compound, symmetry, case, theory, remark, result
CrLa2CaO6, "P-1, #2", at 300 K, ML-r2SCAN+U, -, isotopically pure lattice thermal conductivity 2.69 W/(m K)
TaScO3S, "P2_1/c, #14", -, ML-r2SCAN meta-GGA, -, static dielectric constant 24.2
C4O2N10, "P2_1/c, #14", -, ML-r2SCAN meta-GGA, -, electronic permittivity by r2SCAN 2.86
"glassy SnO2-Ga2O3-Nb2O5 (24.5 mol% Ga2O3 and 11.6 mol% Nb2O5, balance SnO2)", -, -, ML-r2SCAN meta-GGA, a learned potential made the glass, static dielectric constant 14.5
B3OsIrNb2, "Imm2, #44", -, ML-r2SCAN meta-GGA, -, estimated band gap 0.00 eV
ordered ZnTe0.75S0.25, "Pmn2_1, #31", "Te interstitial, in the growth that favours it most", ML-r2SCAN+rVV10 with HSE06 band edges, further charges may be stable, formation energy with Fermi level in mid gap 2.39 eV
Pb3Al2La2, "C2/m, #12", -, ML-r2SCAN meta-GGA, -, plasma frequency 2.99 eV
Ni3ZnMn4Ta6, "P-3, #147", -, ML-r2SCAN meta-GGA, -, plasma energy in r2SCAN 1.90 eV
P6/mmm AlB2(10-12) on Pnnm RuSb2(110), -, -, ML-r2SCAN+rVV10 with HSE06 band edges, this method failed a lab check, electron barrier -0.10 eV
In2CdBeSe4, "C2, #5", -, ML-HSE06 hybrid DFT, -, estimated band gap 1.30 eV
GeSi2O2, "P2_1, #4", O-site Cl, ML-HSE06 hybrid DFT, further charges may be stable, transition level above valence band (+1/0) 1.23 eV
PbLi2SiSe3O, "Cm, #8", -, ML-r2SCAN meta-GGA, -, hole mass 0.62 m_e